These calculated values have been blurred a little, so none is exact

approximate r2SCAN predicts that F atom at an interstitial site in the -1 charge state in Y2O3 (Ia-3) (bixbyite) has a migration barrier (in all three dimensions) of 2.18 eV.
approximate hybrid DFT (HSE06) gives interstitial vanadium diffusion in monoclinic ZrO2 (+2 charge state, unpaired electrons: 3) an E_m along [1 0 1] of 2.45 eV.